formula & space group & case & functional & remark & IP [eV] \\
\hline
strontium zirconium titanium oxide Sr$_5$ZrTi$_4$O$_{15}$ & #123 & (1 0 2) slab, from the bulk band edges & ML-r²SCAN & - & 6.2 \\
yttrium tungsten oxide Y$_6$WO$_{12}$ & #148 & (10$\bar{1}$1) slab, from the bulk band edges & ML-HSE06 & - & 7.2 \\
InGeS3 & P-31m & (0001) surface, from the bulk band edges & ML-HSE06 & - & 6.7 \\
AgBS$_2$(10$\bar{1}$4) & #166 & from the bulk band edges & ML-HSE06 & - & 6.2 \\
lanthanum bismuth oxide LaBi$_3$O$_6$ & #15 & (1 0 0) slab, from the bulk band edges & ML-HSE06 & - & 5.4 \\
MnGeF6 & P-1 & (111) surface, from the bulk band edges & ML-HSE06 & - & 8.8 \\
YSe3 & P21/m & (10-1) surface, from the bulk band edges & ML-HSE06 & - & 5.7 \\
CsBS$_2$(0 0 1) & #71 & from the bulk band edges & ML-HSE06 & - & 5.3 \\
Ti$_2$GeO$_5$(1 0 0) & #14 & from the bulk band edges & ML-HSE06 & - & 6.3 \\
La$_8$AlFeSeO$_{18}$(21$\bar{3}$4) & #148 & from the bulk band edges & ML-HSE06 & - & 5.5 \\
Li$_2$HP$_3$O$_9$(0 1 $\bar{1}$) & #1 & from the bulk band edges & ML-HSE06 & - & 9.5 \\
cadmium titanium sulfide Cd$_2$Ti$_3$S$_8$ & #12 & (1 1 0) slab, from the bulk band edges & ML-r²SCAN & - & 6.1 \\
InAlSnO4 & Pc & (10-1) surface, from the bulk band edges & ML-HSE06 & - & 6.1 \\
lithium cobalt iron sulfide Li$_4$CoFeS$_4$ & #8 & (0 1 0) slab, from the bulk band edges & ML-HSE06 & - & 5.4 \\
lanthanum copper oxide LaCuO$_2$ & #166 & (0001) slab, from the bulk band edges & ML-HSE06 & - & 4.8 \\
barium carbide BaC$_2$ & #139 & (3 1 0) slab, from the bulk band edges & ML-r²SCAN & - & 4.7 \\
tin zirconium titanium oxide Sn$_2$ZrTiO$_6$ & #160 & (11$\bar{2}$0) slab, from the bulk band edges & ML-r²SCAN & - & 5.3 \\
calcium silver cadmium oxide CaAgCdO$_3$ & #4 & (0 0 1) slab, from the bulk band edges & ML-HSE06 & - & 5.3 \\
Ca$_4$GeP$_4$($\bar{1}$ 1 3) & #2 & from the bulk band edges & ML-HSE06 & - & 4.0 \\
RaBPO$_5$(0001) & #154 & from the bulk band edges & ML-HSE06 & - & 5.8 \\
LiTbSe2 & R-3m & (10-17) surface, from the bulk band edges & ML-r²SCAN & 4f levels left out & 5.2 \\
RbCuCoO2 & P2/c & (102) surface, from the bulk band edges & ML-HSE06 & - & 4.2 \\
H21C16N2O6 & P-1 & (011) surface, from the bulk band edges & ML-HSE06 & - & 6.2 \\
Sc$_2$SiO$_5$(1 0 0) & #36 & from the bulk band edges & ML-r²SCAN & - & 6.6 \\